Surrogate-model predictions for possibly hypothetical materials (not calculations).

ML-DFT (r2SCAN) predicts that amorphous Si0.63Sc0.27Al0.1O1.81 (remark: a learned potential made the glass) has a ΔE_form of -3.11 eV atom⁻¹.